Rough figures, taken from calculations and perturbed at random.

The free energy of grain boundary segregation obtained with approximate r2SCAN meta-GGA for a solid solution of manganese in nickel at a temperature of 750 K is about -0.26 eV.
Estimated free energy of grain boundary segregation for a solid solution of nitrogen in gold at a temperature of 650 K (approximate r2SCAN meta-GGA): -0.65 eV.
Based on approximate r2SCAN meta-GGA, the free energy of grain boundary segregation for Pt dissolved in Co (hcp) at 800 K is estimated at about 0.1 eV.
For a solid solution of zinc in ruthenium at a temperature of 750 K, the free energy of grain boundary segregation expected from approximate r2SCAN meta-GGA is about -0.34 eV.
With exchange and correlation described by approximate r2SCAN meta-GGA, the free energy of grain boundary segregation for Ag in Ru at 550 K is about -0.6 eV.
At the approximate r2SCAN meta-GGA level, the free energy of grain boundary segregation for a solid solution of lead in iridium at a temperature of 750 K is -1.48 eV.
Modelling Rh in Co at 700 K with approximate r2SCAN meta-GGA, one finds that the free energy of grain boundary segregation is -0.37 eV.
The approximate r2SCAN meta-GGA functional places the free energy of grain boundary segregation for a solid solution of mercury in platinum at a temperature of 500 K at about -0.40 eV.
The approximate r2SCAN meta-GGA functional places the free energy of grain boundary segregation for a solid solution of oxygen in tantalum at a temperature of 400 K at -1.3 eV.
